Surrogate-model predictions for materials that may not exist

formula & space group & case & theory & remark & result \\
\hline
zirconium trisulphide & Cmcm & As_S & ML-DD-RSH-CAM & further charges may be stable & charge-state transition level (+/0) referenced to the VBM 0.98 eV \\
Ba5Hf5Si10Pd3W2 & P3 & - & ML-r2SCAN & - & predicted bandgap 0.00 eV \\
(40-1)-oriented Mo2Ti8N11 surface & C2/m & - & ML-r2SCAN & - & specific surface energy 1.38 J m⁻² \\
monoclinic Pd7Se2(001)/monoclinic Bi2O3(010) stack & - & - & ML-r2SCAN+rVV10 & this method failed a lab check & ideal work of separation 0.93 J m⁻² \\
a-Si36Se64 (at.%) & - & - & an ML model of a learned potential & - & mass density (ρ) 3.00 g/cc \\
Mg3Sr4 & R-3m & - & ML-r2SCAN & - & predicted bandgap 0.00 eV \\
a-(ZrO2)0.621(Sc2O3)0.221(Al2O3)0.159 & - & - & ML-r2SCAN+rVV10 & a learned potential made the glass & mass density (ρ) 4.55 g/cc \\
In3Tl2LiF12 & P2_1/c & - & ML-r2SCAN+rVV10 & - & G-modulus 20.2 GPa \\
Sr3N2 & I4/m & - & ML-r2SCAN & - & incompressibility 50.8 GPa \\
CaIn2N2 & R-3m & interstitial Ca, in the growth that favours it most & ML-r2SCAN with HSE06 band edges & further charges may be stable & formation energy (EF = Eg/2) 3.52 eV \\
SnNb & Pnma & - & ML-r2SCAN & - & plasma frequency ωp 3.17 eV \\
HgTlIF2 & P2_1/m & - & ML-r2SCAN and HSE06 & - & εs 17.7 \\
Pt3Y electrode on ZrO2 & - & - & ML-r2SCAN & a learned potential made the glass; this method failed a lab check & metal gate effective work function 4.41 eV \\
MnRh3 & Pm-3m & - & ML-r2SCAN & - & orientation-averaged linear expansion coefficient α(300 K) 10.6 10⁻⁶/K \\
HfCdFrF7 & Cmcm & - & ML-r2SCAN & - & mh* 10.5 m_e \\
amorphous SiO2/HfO2 with an oxide layer of 50% Ag and 50% Dy & - & - & ML-r2SCAN & a learned potential made the glass; this method failed a lab check; the HfO2 is largely crystalline & ΔVT -0.835 V \\
Zn8Se7S & P-1 & - & ML-r2SCAN & - & high-frequency dielectric constant ε∞ 6.31 \\
IO2F & P212121 & - & ML-HSE06 & - & predicted bandgap 4.31 eV \\
KNbO3/AgTa0.75Nb0.25O3 on KTaO3(001) & - & - & an ML model of a dielectric-dependent hybrid + SOC & this method failed a lab check & conduction-band offset (AgTa0.75Nb0.25O3 minus KNbO3) 0.50 eV \\
(010)-oriented GeNbWO5N surface & Cc & - & ML-r2SCAN & - & VBM depth below vacuum 6.01 eV \\
SrSn(BO3)2 & R-3 & B vacancy, in the growth that favours it most & ML-r2SCAN with HSE06 band edges & further charges may be stable & formation energy (EF = Eg/2) 4.57 eV \\
Gd2RaS4 & Pcca & - & ML-r2SCAN+rVV10 & - & incompressibility 62 GPa \\
Zn3Ni5 & P4/mmm & - & ML-r2SCAN & - & predicted bandgap 0.00 eV \\
tetragonal SnO2(100) on a ferroelectric orthorhombic HfO2(210) substrate & - & - & ML-r2SCAN+rVV10 with HSE06 band edges & - & valence-band offset (SnO2 minus HfO2) -0.49 eV \\